Values estimated by a neural network for possibly hypothetical materials (not simulated directly)

Compound  Symmetry  Case  Functional  Remark  Result
Bi2SnNdO6  Pbca  -  ML-HSE06+D3  -  ΔHf -1.84 eV/atom
CoTh2Se5  C2/c  -  ML-r²SCAN and HSE06  -  electronic contribution to the dielectric constant 9.5
Fe(110) on BeAl2O4(101) (olivine structure)  -  -  ML-r²SCAN+rVV10 with HSE06 band edges  -  n-type barrier height 4.28 eV
LaIn  Pm-3m  (100) surface plane  ML-DFT-r2SCAN  -  work function φ 3.56 eV
tetragonal CaO2(001) on top of cubic BaSnO3(100)  -  -  ML-r²SCAN+rVV10  this method failed a lab check  work of separation (WoS) 0.82 J m-2
Na2HfSe2S  C2/m  -  ML-DFT-r2SCAN  -  isotopically pure average lattice thermal conductivity at room temperature (r2SCAN, BTE) 1.88 W m⁻¹ K⁻¹
KFeGe2SiO8  P-1  -  ML-r²SCAN+U  -  K0 44.0 GPa
BaHg2As2  I41/amd  (001) surface plane  ML-DFT-r2SCAN  -  VBM depth below vacuum 4.22 eV